Predictions of a model fitted to DFT for real and hypothetical materials.

Within ML-r2SCAN meta-GGA, CdZnSn<sub>2</sub>As<sub>4</sub>(1 1 0) [I-4] (from the bulk band edges) is found to have a valence band maximum below the vacuum level of 5.0 eV.
Within ML-HSE06 hybrid DFT, SrGeOS(1 1 0) [Pbcm] (from the bulk band edges) is found to have a valence band maximum below the vacuum level of 5.0 eV.
The (001) surface of SrSO4 [P-1] (from the bulk band edges) was studied in ML-HSE06 hybrid DFT, where its valence band maximum below the vacuum level equals 8.4 eV.
Within ML-r2SCAN meta-GGA, Lu<sub>3</sub>AlO<sub>6</sub>(01-12) [R-3] (from the bulk band edges) is found to have a valence band maximum below the vacuum level of 5.5 eV.
The (010) surface of CsKHgGeTe4 [C2/c] (from the bulk band edges) was studied in ML-r2SCAN+rVV10, where its valence band maximum below the vacuum level equals 4.4 eV.
Al<sub>2</sub>ZnFeSe<sub>3</sub>S<sub>3</sub>(0 1 0) [P1] (from the bulk band edges) was studied in ML-HSE06 hybrid DFT, where its valence band maximum below the vacuum level equals 6.6 eV.
Within ML-HSE06 hybrid DFT, CaSrTa<sub>2</sub>O<sub>7</sub>(0 0 1) [Immm] (from the bulk band edges) is found to have a valence band maximum below the vacuum level of 6.1 eV.
Within ML-r2SCAN meta-GGA, the (100) surface of LaAu2(SO4)4 [C2/m] (from the bulk band edges) is found to have a valence band maximum below the vacuum level of 7.5 eV.